crystalline VAlC2/amorphous SiO2 gate stack; ML-r²SCAN (remark: a learned potential made the glass; this method failed a lab check); effective metal work function 3.75 eV